Learned estimates of DFT results for materials that may not exist (not simulated directly)

We ran ML-r2SCAN+rVV10 on a-Ga0.57Se0.37Te0.06 (remark: a learned potential made the glass) and found that its mass per unit volume is 5.09 g/cm3. When single-layer SnS2 contacted by Pb (100) is calculated with ML-r2SCAN+rVV10 with HSE06 band edges (remark: this method failed a lab check), the electron barrier height is 0.18 eV.